Estimated by a model fitted to DFT

Compound	Method	Interfacial work of separation [J/m2]
cubic InP(110)/SnSe(010) [Cmcm] interface	ML-estimated r2SCAN+rVV10	0.42
cubic ScSe(100)/cubic NdSe(100) interface	ML-estimated r2SCAN+rVV10	0.68